# Machine-learning estimates

* Tl5RbI6 (C2/m): ML-r2SCAN+rVV10 hole effective mass mh* 0.66 m0
* C10Li10BiI5N2 (P-1): ML-r2SCAN+rVV10 hole effective mass mh* 1.37 m0
* RhBaF5 (P1): ML-r²SCAN hole effective mass mh* 14.4 m0
* C8H16CuN8Pt (P-1): ML-r2SCAN+rVV10 hole effective mass mh* 16.4 m0
* Sc4CaSi2Te3Se6S (Fmmm): ML-r2SCAN+rVV10 hole effective mass mh* 0.81 m0
* W2ScRbO8 (P2/c): ML-r2SCAN+rVV10 hole effective mass mh* 4.4 m0
* AlZn3AgS5 (P1): ML-r²SCAN hole effective mass mh* 1.51 m0
* GaAuTeSe (Cc): ML-r2SCAN+rVV10 hole effective mass mh* 0.46 m0
* Tb2CaSe4 (Fd-3m): ML-r2SCAN+rVV10 hole effective mass mh* 1.15 m0
* RaCo2(PO4)2·H2O (C2): ML-r2SCAN+U hole effective mass mh* 12.8 m0
* OsY4Br4 (C2/c): ML-r2SCAN+rVV10 hole effective mass mh* 2.39 m0
* LaSrAsSe (R3m): ML-r2SCAN+rVV10 hole effective mass mh* 0.80 m0
* Al3CuSe5 (Pm): ML-r²SCAN hole effective mass mh* 1.11 m0
* C18H12Ga2O2 (P-1): ML-r2SCAN+rVV10 hole effective mass mh* 6.0 m0
* Sr3RaI8 (I4/mmm): ML-r2SCAN+rVV10 hole effective mass mh* 1.31 m0
* AlP4 (P2_1/c): ML-r²SCAN hole effective mass mh* 0.53 m0